ML-HSE06 predicts that amorphous Ge0.41Si0.12As0.25Te0.22 (remark: a learned potential made the glass) has an estimated band gap E_g excluding band-tail states of 1.44 eV.
ML-HSE06 gives amorphous Si0.21As0.15S0.64 (remark: a learned potential made the glass) an estimated band gap E_g excluding band-tail states of 3.33 eV.
ML-HSE06 gives amorphous As0.37Se0.21S0.42 (remark: a learned potential made the glass) an estimated band gap E_g excluding band-tail states of 2.49 eV.
ML-HSE06 predicts that amorphous SiYAlSrOxNy (Si:Y:Al:Sr = 68:21:8:3, O:N = 64:36) (remark: a learned potential made the glass) has an estimated bandgap with tail states of 4.50 eV.
ML-r2SCAN gives amorphous TaSiOxNy (Ta:Si = 54:46, O:N = 66:34) (remark: a learned potential made the glass) an estimated bandgap with tail states of 2.40 eV.
ML-HSE06 gives amorphous Ga0.14Ge0.1As0.18Te0.36S0.22 (remark: a learned potential made the glass) an estimated band gap E_g excluding band-tail states of 1.63 eV.
ML-HSE06 predicts that amorphous Al62Y22Si12Pd4 oxide (remark: a learned potential made the glass) has an estimated bandgap with tail states of 4.95 eV.
ML-r2SCAN+D3 predicts that amorphous Ge0.16Si0.15Se0.69 (remark: a learned potential made the glass) has an estimated band gap E_g excluding band-tail states of 1.90 eV.
ML-r2SCAN+D3 predicts that amorphous Si0.36S0.64 (remark: a learned potential made the glass) has an estimated band gap E_g excluding band-tail states of 3.03 eV.
ML-HSE06 predicts that amorphous Mg62Si30La5Ta3 oxide (remark: a learned potential made the glass) has an estimated bandgap with tail states of 5.25 eV.
ML-HSE06 gives amorphous MgScOxNy (Mg:Sc = 74:26, O:N = 63:37) (remark: a learned potential made the glass) an estimated bandgap with tail states of 3.07 eV.
ML-HSE06 gives amorphous Al0.38Ta0.36La0.26O1.86 (remark: a learned potential made the glass) an estimated bandgap with tail states of 5.16 eV.